# Machine-learning estimates for possibly hypothetical materials (not first-principles results)

* Ge2TaO6 (P4_2/mnm), neutral vacant oxygen site, under oxygen-rich conditions: ML-r2SCAN defect formation energy 4.00 eV
* LiLuZnWO6 (P2_1), neutral vacant oxygen site, under oxygen-rich conditions: ML-r2SCAN defect formation energy 5.43 eV